Approximate values from a learned model (not calculations)

* LaGd4Y2Si6Ir16 (space group No. 229): ML-r2SCAN meta-GGA average linear thermal expansion coefficient at 300 K 7.7 ×10⁻⁶ K⁻¹